Calculated results with some random noise added

According to approximate HSE06, N on O's site next to Sc on Hf's site in monoclinic HfO2 (P21/c) (remark: N_O–Sc_Hf(+4) has rearranged away from the named sites; N_O–Sc_Hf(+3) has rearranged away from the named sites) has a E_C − ε(+4/+3) of 4.26 eV.

According to approximate HSE06, the C-on-B substitution with substitutional Si on the B site as its nearest neighbour in BN (F-43m) (remark: at or just beyond a band edge in HSE06) has a transition level below conduction band (0/-1) of 0.37 eV.

According to approximate HSE06, a complex of a hafnium atom occupying an aluminum site and a Si_Al substitution in θ-Al2O3 has a E_C − ε(+2/0) of 1.6 eV.

According to approximate HSE06, a vacancy of Ge next to interstitial O in zinc-blende SiGe (F-43m) (an ordered alloy) (remark: the host may rearrange around v_Ge–O_i(-1); v_Ge–O_i(-2) can rearrange into a lower defect; the host may rearrange around v_Ge–O_i(-2); v_Ge–O_i can rearrange into a lower defect) has a ε(-1/-2) measured down from the conduction band edge of 0.89 eV.